# Properties predicted by machine learning for possibly hypothetical materials

When the 1L-ZrS₃/indium(001) interface is calculated with ML-r2SCAN+rVV10, the work of adhesion W_adh for rigid separation is 0.38 J m-2.

When monolayer HfSe2 on VS2 is calculated with ML-r2SCAN+rVV10, the work of adhesion W_adh for rigid separation is 0.27 J m-2.

When the 1L-MoS₂/niobium nitride (100) interface is calculated with ML-r2SCAN+rVV10, the work of adhesion W_adh for rigid separation is 1.23 J m-2.

When monolayer MoSi2N4 on ZrTe2 is calculated with ML-r2SCAN+rVV10, the work of adhesion W_adh for rigid separation is 0.28 J m-2.